crystal  space group  functional  largest longitudinal d [pC/N]
Cd3Zn2TeSe4  Imm2  ML-r²SCAN+rVV10 and r²SCAN  3.3
Zr3Ir4Sb2As2  I-42m  ML-r2SCAN  1.4